Machine-learning estimates for real and hypothetical materials (not first-principles results):

In0.75Ga0.25As0.625Sb0.375/InAs0.125P0.5625Sb0.3125 on InP0.375Sb0.625(001) by ML-HSE06 + spin-orbit coupling (remark: this method failed a lab check) -> electron barrier from the first layer into the second 0.20 eV
V2C (111) (ζ-Fe2N structure)/Cu (111) interface by ML-r2SCAN+rVV10 (remark: this method failed a lab check) -> work of separation 3.14 J/m²
AgCd2GaSe4 in Pmn21 by ML-r2SCAN+rVV10 -> bulk modulus 56 GPa
Si2TeO7(11-22) surface in P-31c, from the bulk band edges by ML-HSE06 -> ionization potential 9.58 eV
MnHf4(PO4)6 in R-3 by ML-r2SCAN+U and HSE06 -> static permittivity 9.2
HfO1.45N0.36/Si interface by ML-r2SCAN with hybrid band edges (remark: a learned potential made the glass; this method failed a lab check) -> electron barrier 1.18 eV
La2MgSiO6 in C2, Cl on O's site by ML-HSE06 (remark: further charges may be stable) -> transition level above valence band (+1/0) 5.38 eV
DyCrO4 in I4122 by ML-r2SCAN+U (remark: without LO-TO splitting) -> top optical phonon 893 cm⁻¹
TaB (010) (Cmcm) on a BiAlO3 (11-20) (R3c) substrate by ML-r2SCAN+rVV10 with HSE06 band edges (remark: this method failed a lab check) -> electron barrier 0.90 eV
Mg2HfB6 in R-3m by ML-r²SCAN -> resistivity at 300 K 10.6 μΩ cm
monolayer InSe on Ir(110) by ML-r2SCAN+rVV10 with HSE06 band edges (remark: this method failed a lab check) -> electron barrier 0.70 eV
CaPd4HO4Cl3·2H2O(100) surface in P21/c by ML-r2SCAN+rVV10 -> ionization potential 5.86 eV
Na9Sr5Cu3Si2N10 in R3m by ML-r²SCAN -> bulk modulus 57 GPa
1L-arsenene supported on Ir (100) by ML-r2SCAN+rVV10 -> unrelaxed work of separation 2.55 J/m²
Sc2Cu7GaP3 in I-4m2, scandium vacancy migration, path: the easiest by ML-r2SCAN on a learned potential's paths -> migration barrier 2.23 eV
Rb2Tm2HgGeTe4S3 in I-42m by ML-r2SCAN+rVV10 -> hole mass 0.70 m_e
CsAg(SeO4)2 in C2/m by ML-r²SCAN -> bulk modulus 23.0 GPa
BaZrO3 (100) (Pm-3m)/PdSe2 (001) (Pbca) interface by ML-r2SCAN+rVV10 with HSE06 band edges -> valence offset (film less substrate) -1.20 eV
AgSc5Se8 in F-43m by ML-HSE06 -> predicted band gap 2.07 eV
GaAl3Sb4 in P-43m, antimony interstitial by ML-r2SCAN+rVV10 with HSE06 band edges (remark: further charges may be stable) -> transition level above valence band (0/-1) 0.84 eV
Sr5Pd2In2 in Cmce by ML-r²SCAN -> plasma frequency 2.29 eV
Pm-3m TbZn(100) on I-42m Cu2CdSiTe4(110) by ML-r2SCAN+rVV10 with HSE06 band edges (remark: this method failed a lab check; 4f levels left out) -> electron barrier 0.45 eV
Nb5Si3 contact to Ge (110) by ML-r2SCAN with HSE06 band edges (remark: this method failed a lab check) -> electron barrier 0.51 eV
SrY2Ge4O12 in P4/nbm by ML-r²SCAN -> bulk modulus 121 GPa